Machine-learning estimates for possibly hypothetical materials (not calculations).

ML-DFT (r2SCAN) gives amorphous Si21.9Al14.6In1.9O47.4N14.2 (remark: a learned potential made the glass) an E_form of -2.46 eV atom⁻¹.
ML-DFT (r2SCAN) gives BaSiPt2Zn2 in P-3m1 an unscreened plasma frequency of 5.29 eV.
ML-r2SCAN+rVV10 gives BaCu2O2(100) grown on BaMg2As2(0001) (remark: this method failed a lab check) an ideal work of separation (W_sep) of 1.42 J/m².
ML-r2SCAN+rVV10 with HSE06 band edges gives Ga vacancy in GaAlSb2 in I-42d (in the growth that favours it most) (remark: further charges may be stable) a midgap formation energy of 1.73 eV.
ML-DFT (r2SCAN) gives the (10-12) face of NiAs-type NiPo a vacuum work function of 4.45 eV.
ML-DFT (r2SCAN) gives ZrTi2Ni6 in P-1 a formation enthalpy of -0.37 eV atom⁻¹.
ML-DFT (PBEsol) gives Y3Se3S in I4132 an electrical resistivity at 300 K of 47 uOhm cm.
ML-DFT (r2SCAN) predicts that the (100) face of MnSi2Ni3Pd in Fm-3m has a vacuum work function of 4.50 eV.